1. Ba2FeAl3O8 (space group P21), at 300 K: ML-r2SCAN+U percentage share of four-phonon interactions in the scattering of heat-conducting phonons 11.0
2. CuFe2(VO4)2(OH)2 (space group P-1), at 300 K: ML-r2SCAN+U percentage share of four-phonon interactions in the scattering of heat-conducting phonons 13.7
3. Ba3InS4Cl (space group P-1), at 300 K: ML-r2SCAN+rVV10 percentage share of four-phonon interactions in the scattering of heat-conducting phonons 13.9
4. MgBeSiC2 (space group P3m1, No. 156), at a temperature of 300 K: ML-DFT (r2SCAN) percentage share of four-phonon interactions in the scattering of heat-conducting phonons 5.46
5. Sr3TeSeO (space group I-4m2, No. 119), at a temperature of 300 K: ML-r2SCAN+rVV10 percentage share of four-phonon interactions in the scattering of heat-conducting phonons 12.7
6. Ba2GaSbO6 (space group Fm-3m, No. 225), at a temperature of 300 K: ML-DFT (r2SCAN) percentage share of four-phonon interactions in the scattering of heat-conducting phonons 7.7
7. C14H11NO3 (space group P2_1, No. 4), at a temperature of 300 K: ML-DFT (r2SCAN) percentage share of four-phonon interactions in the scattering of heat-conducting phonons 18.8
8. LiLu4U3Mo2O20 (space group P-1, No. 2), at a temperature of 300 K: ML-DFT (r2SCAN) percentage share of four-phonon interactions in the scattering of heat-conducting phonons 5.20
9. LaCoO4 (space group P2_1/c, No. 14), at a temperature of 300 K: ML-r2SCAN+U percentage share of four-phonon interactions in the scattering of heat-conducting phonons 7.3
10. BaVO3Br (space group Pnma, No. 62), at a temperature of 300 K: ML-DFT (r2SCAN) percentage share of four-phonon interactions in the scattering of heat-conducting phonons 12.5
11. ordered Li0.5Na1.5O (space group Ibam, No. 72), at a temperature of 300 K: ML-DFT (r2SCAN) percentage share of four-phonon interactions in the scattering of heat-conducting phonons 13.3
12. Ca4TeW3O16 (space group P2/c, No. 13), at a temperature of 300 K: ML-DFT (r2SCAN) percentage share of four-phonon interactions in the scattering of heat-conducting phonons 8.3
13. K2NaAlSb2 (space group Ibam, No. 72), at a temperature of 300 K: ML-r2SCAN+rVV10 percentage share of four-phonon interactions in the scattering of heat-conducting phonons 9.1
14. K2In2TeS3 (space group C2, No. 5), at a temperature of 300 K: ML-r2SCAN+rVV10 percentage share of four-phonon interactions in the scattering of heat-conducting phonons 18.8
15. SrMn2P2 (space group P-3m1, No. 164), at a temperature of 300 K: ML-r2SCAN+rVV10 percentage share of four-phonon interactions in the scattering of heat-conducting phonons 5.9
16. Ba3Ti2Rh2O10 (space group P3m1, No. 156), at a temperature of 300 K: ML-DFT (r2SCAN) percentage share of four-phonon interactions in the scattering of heat-conducting phonons 5.8